Estimates for ideal, clean interfaces

Q: What does estimated r2SCAN+rVV10 give for R-3m LiPb(01-12) on Pbcn CaB2O4(001) (remark: this method failed a lab check: work of separation)?
A: The ideal work of separation is 0.43 J/m2.

Q: What does estimated r2SCAN+rVV10 give for cubic Mo$_3$Si(100) covered by cubic ScPt$_3$(100)?
A: The ideal work of separation is 4.36 J/m2.

Task: estimate the estimated r2SCAN+rVV10 result for rhombohedral CaPtF$_6$(01$\bar{1}$2) covered by α-BiNbO$_4$(010).
Answer: ideal work of separation 0.28 J/m2

Q: What does estimated r2SCAN+rVV10 give for cubic CsF(110) covered by cubic C(111)?
A: The ideal work of separation is 0.31 J/m2.

Q: What does estimated r2SCAN+rVV10 give for a Li(110)/GeO$_2$(101) (rutile type) stack (remark: this method failed a lab check: a work of adhesion's change between two substrates)?
A: The ideal work of separation is 3.55 J/m2.

Task: estimate the estimated r2SCAN+rVV10 result for rhombohedral RbDyO$_2$(10$\bar{1}$4) covered by tetragonal Si$_3$Ge(112) [diamond structure (110)].
Answer: ideal work of separation 1.02 J/m2

Task: estimate the estimated r2SCAN+rVV10 result for orthorhombic RuB$_2$(001) covered by C49 ZrSi$_2$(001).
Answer: ideal work of separation 3.74 J/m2

Q: What does estimated r2SCAN+rVV10 give for Cs2PtCl6(110) with a GaAs(110) overlayer?
A: The ideal work of separation is 0.26 J/m2.

Task: estimate the estimated r2SCAN+rVV10 result for tetragonal FePt(100) covered by orthorhombic SrSn(001).
Answer: ideal work of separation 2.33 J/m2

Task: estimate the estimated r2SCAN+rVV10 result for orthorhombic Bi$_2$TeO$_6$(110) covered by corundum-type Mg$_4$Nb$_2$O$_9$(0001).
Answer: ideal work of separation 1.47 J/m2

Task: estimate the estimated r2SCAN+rVV10 result for cubic BaMoO$_3$(100) covered by antifluorite Rh$_2$P(110).
Answer: ideal work of separation 2 J/m2

Q: What does estimated r2SCAN+rVV10 give for Pm-3n Mo3Ga(100) on P6/mmm BaAg5(0001)?
A: The ideal work of separation is 2.71 J/m2.

Task: estimate the estimated r2SCAN+rVV10 result for Pm-3m HfRu(110) on Cc Cu2SnS3(010) (remark: this method failed a lab check: work of separation).
Answer: ideal work of separation 2.74 J/m2

Q: What does estimated r2SCAN+rVV10 give for cubic LaSe(100) covered by cubic Co$_2$MnSi(110)?
A: The ideal work of separation is 2.01 J/m2.

Q: What does estimated r2SCAN+rVV10 give for monoclinic MgGeO$_3$(110) covered by tetragonal MoSi$_2$(001) (remark: this method failed a lab check: work of separation)?
A: The ideal work of separation is 1.16 J/m2.

Task: estimate the estimated r2SCAN+rVV10 result for hexagonal WS$_2$(0001) covered by C15 NdPt$_2$(111) (remark: this method failed a lab check: work of separation).
Answer: ideal work of separation 1.27 J/m2

Task: estimate the estimated r2SCAN+rVV10 result for WC-type MoP(10$\bar{1}$0) covered by C15 ScNi$_2$(111).
Answer: ideal work of separation 3.9 J/m2

Q: What does estimated r2SCAN+rVV10 give for Pm-3m LaPd3(110) on Pnma SrZrO3(001) (remark: this method failed a lab check: work of separation)?
A: The ideal work of separation is 1.87 J/m2.

Task: estimate the estimated r2SCAN+rVV10 result for rhombohedral LaCuO$_2$(01$\bar{1}$2) covered by cubic RbI(100).
Answer: ideal work of separation 0.37 J/m2

Task: estimate the estimated r2SCAN+rVV10 result for Pn-3m Ag2O(100) on P63mc CdBr2(0001).
Answer: ideal work of separation 0.43 J/m2

Q: What does estimated r2SCAN+rVV10 give for tetragonal Bi$_2$O$_2$Se(103) covered by hexagonal WN(10$\bar{1}$0) (remark: this method failed a lab check: work of separation)?
A: The ideal work of separation is 0.94 J/m2.

Q: What does estimated r2SCAN+rVV10 give for cubic PrN(100) covered by trigonal SrMg$_2$N$_2$(10$\bar{1}$1)?
A: The ideal work of separation is 1.33 J/m2.

Task: estimate the estimated r2SCAN+rVV10 result for I4/mmm NbPd3(101) on Cmce LaOS(110) (remark: this method failed a lab check: work of separation).
Answer: ideal work of separation 2.52 J/m2

Task: estimate the estimated r2SCAN+rVV10 result for hexagonal Na$_3$As(0001) covered by delafossite PtCoO$_2$(0001) (remark: this method failed a lab check: work of separation).
Answer: ideal work of separation 2.75 J/m2